Surrogate-model predictions

anatase (TiO2), Ti vacancy complexed with Ni in an interstitial position / estimated HSE06 / binding energy (positive if they attract) (v_Ti(0) + Ni_i(+2) → v_Ti–Ni_i(+2)) 1.07 eV